Compound & Symmetry & Functional & Surface energy γ [J m-2] \\
\hline
intermetallic Hf$_{5}$Fe$_{3}$ (113) & #123 & ML-DFT-r2SCAN & 2.14 \\